Machine-learning estimates, not calculations

According to ML-predicted r²SCAN+rVV10, P63/mmc Ta2GaC(0001) on P63mc AlN(0001)B (remark: this method failed a lab check: work of separation) has an interface separation energy of 4.29 J m-2.
At the ML-predicted r²SCAN+rVV10 level, the AlB2-type YSi$_2$ (10-11)/Ti$_3$AlC$_2$ (0001) interface shows an interface separation energy of 3.51 J m-2.
According to ML-predicted r²SCAN+rVV10, Fm-3m PaAs(100) on Pm-3m Mg3NF3(100) (remark: this method failed a lab check: work of separation) has an interface separation energy of 1.95 J m-2.
At the ML-predicted r²SCAN+rVV10 level, the SrF$_2$ (110)/Mg$_2$Sn (111) interface shows an interface separation energy of 0.86 J m-2.
At the ML-predicted r²SCAN+rVV10 level, the Cu$_2$MgSiS$_4$ (010)/BaO (100) interface shows an interface separation energy of 0.44 J m-2.
At the ML-predicted r²SCAN+rVV10 level, the SrAu$_2$O$_4$ (110)/BaBr$_2$ (101) interface shows an interface separation energy of 0.94 J m-2.
According to ML-predicted r²SCAN+rVV10, the V$_3$Si (110)/trigonal SiO$_2$ (01-11) interface (remark: this method failed a lab check: work of separation) has an interface separation energy of 2.8 J m-2.
At the ML-predicted r²SCAN+rVV10 level, the ZrTe (10-11)/Sc$_2$S$_3$ (001) interface (remark: this method failed a lab check: work of separation) shows an interface separation energy of 1.92 J m-2.
According to ML-predicted r²SCAN+rVV10, the Cu (100)/Pd$_3$B (010) interface has an interface separation energy of 3.09 J m-2.
According to ML-predicted r²SCAN+rVV10, the Al (111)/ZrW$_2$ (100) interface has an interface separation energy of 4.63 J m-2.
According to ML-predicted r²SCAN+rVV10, Pm-3m TmTl(111) on Pm-3m PdCu3(111) has an interface separation energy of 2.65 J m-2.
At the ML-predicted r²SCAN+rVV10 level, the ScNi$_2$ (110)/GaAs (110) interface (remark: this method failed a lab check: work of separation) shows an interface separation energy of 2.55 J m-2.
At the ML-predicted r²SCAN+rVV10 level, R-3m Bi(0001) on P42/mnm MgF2(100) (remark: this method failed a lab check: work of separation) shows an interface separation energy of 0.22 J m-2.
At the ML-predicted r²SCAN+rVV10 level, P4/mmm PdHg(101) on I41md NbP(001) shows an interface separation energy of 3.18 J m-2.
At the ML-predicted r²SCAN+rVV10 level, the TiTc (110)/cubic HfO$_2$ (110) interface (remark: this method failed a lab check: work of separation) shows an interface separation energy of 2.15 J m-2.
At the ML-predicted r²SCAN+rVV10 level, Sr (111)/BaWO$_4$ (101) (remark: this method failed a lab check: a work of adhesion's change between two substrates) shows a work of interfacial separation per unit area of 0.75 J m-2.
According to ML-predicted r²SCAN+rVV10, Cmcm YGe(001) on Fddd BaAu2P4(001) (remark: this method failed a lab check: work of separation) has an interface separation energy of 1.85 J m-2.
At the ML-predicted r²SCAN+rVV10 level, Pnma Pt2Ge3(001) on R-3m PtTe(0001) shows an interface separation energy of 0.95 J m-2.
At the ML-predicted r²SCAN+rVV10 level, the TaN (10-10) [P-62m]/Ni$_3$Sn$_4$ (100) interface shows an interface separation energy of 3.71 J m-2.
According to ML-predicted r²SCAN+rVV10, the Pt$_6$Si$_5$ (001)/PbS (110) interface (remark: this method failed a lab check: work of separation) has an interface separation energy of 1.25 J m-2.
According to ML-predicted r²SCAN+rVV10, Pbcn W2C(101) on Cmcm VB(010) has an interface separation energy of 6.19 J m-2.
At the ML-predicted r²SCAN+rVV10 level, the TaN (10-11) [P-6m2]/Ba$_2$Nb$_5$O$_9$ (001) interface shows an interface separation energy of 2.45 J m-2.
At the ML-predicted r²SCAN+rVV10 level, Fm-3m ScS(100) on I4/mcm Nb5Si3(100) shows an interface separation energy of 1.95 J m-2.
At the ML-predicted r²SCAN+rVV10 level, the NbAs (001)/RbHoS$_2$ (0001) interface (remark: this method failed a lab check: work of separation) shows an interface separation energy of 0.28 J m-2.